{"compound": "Ca4Bi3", "space_group": "I-43d", "method": "ML-r²SCAN", "bulk resistivity at room temperature [micro-ohm cm]": 124}
{"compound": "Pt1 Rh1 (100) surface", "space_group": "#65", "method": "ML-r²SCAN", "surface energy [J/m²]": 2.25}
{"compound": "amorphous GaS3", "method": "ML-r2SCAN+rVV10", "remark": "a learned potential made the glass", "Young's modulus [GPa]": 20.8}
{"compound": "H26 O7 Se16 Ti2", "space_group": "#1", "method": "ML-r2SCAN+rVV10", "incompressibility [GPa]": 13.9}
{"compound": "amorphous Hf0.7Sc0.3O1.85 on 4H-SiC", "method": "ML-r2SCAN with hybrid band edges", "remark": "a learned potential made the glass; this method failed a lab check", "conduction band offset (Hf0.7Sc0.3O1.85 relative to 4H-SiC) [eV]": 0.80}
{"compound": "amorphous Sc13.8Y13Si7.5Mg5.1O60.5", "method": "ML-r²SCAN", "remark": "a learned potential made the glass", "ΔE_f [eV per atom]": -3.46}
{"compound": "Na7 S2 Se2 Te6 Tl3", "space_group": "#33", "method": "ML-r2SCANh", "E_f [eV per atom]": -0.78}
{"compound": "Hg2 In1 Zr5", "space_group": "#139", "method": "ML-r2SCAN, from the Fermi surface", "average plasma frequency [eV]": 3.39}